Estimates, from a fitted model

For each compound: ML-estimated linear thermal expansion coefficient [10⁻⁶ K⁻¹]; ML-estimated formation energy [eV per atom]; ML-estimated temperature of fusion [K]; ML-estimated thermal conductivity λ [W m⁻¹ K⁻¹]
Mg2CO4 12.2 -2.56 1602 5.9
Sc0.6Sr0.4Ni5 12.4 -0.23 1582 32.6
CsLi0.92Na0.08SO4 28.4 -2.13 992 1.03
Ta2ZnFeHO8 6.9 -2.41 1485 2.07
Ca2As2O7 7.1 -2.37 1525 3.92
Sr4FeB3O10 11.4 -2.93 1507 2.56
CN3 (P63/m) 33.9 0.57 393 7.6
Cd2InAgHg8Te12 9.3 -0.24 882 0.56
Zr2TiS 8.9 -0.98 1886 12.0
F2ZrMgC2 10.6 -1.96 1571 5.5
Ti2BS 8.7 -1.25 2249 31.1
Sr2InFeO5 11.3 -2.45 1858 4.58
Sb3TeBr4Cl15 31.7 -0.72 401 0.63
S0.3Mg0.7 20.0 -0.96 1362 35.5
Ti3Si0.2Ge0.8C2 8.8 -0.90 2467 34.3
Zn3Si6Rh2O18 6.5 -2.47 1563 4.19
BrTeF7 (Pm-3m) 32.3 -1.64 339 1.16
CrZn2 (P6222) 19.5 -0.04 1231 13.8
V2InSi 10.1 -0.27 1608 16.5
Zn2C 11.7 0.15 1444 13.6
BaMg(MnS3)2 (C2/c) 13.4 -1.28 1273 1.23
Ca3Bi2Ge3O12 (Ia-3d) 9.7 -2.27 1530 2.05
AlBAs3 (Pnma) 7.7 -0.21 1182 7.8
K3La2F9 22.8 -3.87 1197 2.25
Fe0.16Ir0.84 (Fm-3m) 7.4 -0.03 2202 50.1
Cr0.55Mn0.45 17.1 -0.06 1586 8.1
Ag0.94Ti0.81Sr0.19O2 10.8 -2.26 1484 1.44
EuH2.9Li0.1O3 14.3 -1.99 923 3.13
Dy0.2Tb0.8 10.5 -0.07 1479 7.5
PbMg6Ge10 15.9 -0.14 813 10.4
Ca5P3O12.89H0.89F0.09Cl0.038Br0.002 13.4 -3.14 1744 2.03
Fe2Ge (P-62m) 14.5 -0.08 1260 9.3